ML-r2SCANh, of the electrons alone, at long wavelengths predicts that Ba3Hf2O7 (I4/mmm) has a refractive index n of 2.00. ML-hybrid DFT (HSE06) predicts that potassium gallium disulfide (KGaS2) (Pna21) has a refractive index n of 1.97. ML-hybrid DFT (HSE06) gives Mn2Zn3Ga3Au6S12O53 (P-1) a refractive index n of 1.78. ML-hybrid DFT (HSE06) gives Ba2InUO6 (Imm2) a refractive index n of 2.01. ML-DFT (r2SCAN) predicts that calcium chlorofluoride (CaClF) (P4/nmm) has a refractive index n of 1.69. ML-hybrid DFT (HSE06) predicts that SrB2C6 (Fmm2) has a refractive index n of 2.96. ML-hybrid DFT (HSE06) gives Cs2Mn3Te4 (Ibam) a refractive index n of 2.26. ML-DFT (r2SCAN) gives SrSnSO6 (P21/m) a refractive index n of 1.73. ML-hybrid DFT (HSE06) predicts that Cd(SH)2 (P-3m1) has a refractive index n of 2.05. ML-HSE06, on the structure from r2SCAN+U, of the electrons alone, at long wavelengths gives TiGeSb2O8 (Cc) a refractive index n of 2.20. ML-hybrid DFT (HSE06) predicts that CaReH9 (Cmcm) has a refractive index n of 1.92. ML-DFT (r2SCAN) gives La2Si(AsO4)2(As2O7) (P21212) a refractive index n of 1.71. ML-r2SCAN, of the electrons alone, at long wavelengths gives GeO(SeO3) (P21/m) a refractive index n of 1.86. ML-DFT (r2SCAN) predicts that magnesium tetraphosphide (MgP4) (P41212) has a refractive index n of 3.01. ML-r2SCAN+U and HSE06 predicts that MgCo2(RuO4)2 (P21/c) has a refractive index n of 2.67. ML-HSE06, of the electrons alone, at long wavelengths gives SrAcInTiO6 (F-43m) a refractive index n of 2.09. ML-hybrid DFT (HSE06) predicts that HgAs2 (P-3m1) has a refractive index n of 3.54. ML-hybrid DFT (HSE06) gives La2Ag2O2TeSe (P4mm) a refractive index n of 2.61. ML-DFT (r2SCAN) predicts that Na3La4Ag9O12 (C2/c) has a refractive index n of 2.25. ML-PBEsol+U predicts that SrMg2Bi2 (P-3m1) has a refractive index n of 3.42. ML-hybrid DFT (HSE06) gives MnPdTeO6 (P-31c) a refractive index n of 2.33. ML-r2SCAN+U and HSE06 gives RbFeF3 (Pmc21) a refractive index n of 1.506. ML-HSE06, of the electrons alone, at long wavelengths gives ordered K1.5Rb0.5LiInP2 (Pmc21) a refractive index n of 2.50. ML-HSE06, of the electrons alone, at long wavelengths gives BiSnMoO6 (P42nm) a refractive index n of 2.45.